Estimated by a model fitted to DFT

## Pm-3m CuAu3(100) on F-43m BN(100)
estimated r2SCAN+rVV10 results
remark: this method failed a lab check: work of separation
work of separation: 1.82 J/m²

## Ti₂GaN(0001)/ScPt(111)
estimated r2SCAN+rVV10 results
work of separation: 3.79 J/m²

## LiCl(100)/ZnGa₂Se₄(001)
estimated r2SCAN+rVV10 results
work of separation: 0.42 J/m²

## Ti₃Al(0001)/Al₅C₃N(0001)
estimated r2SCAN+rVV10 results
remark: this method failed a lab check: work of separation
work of separation: 2.07 J/m²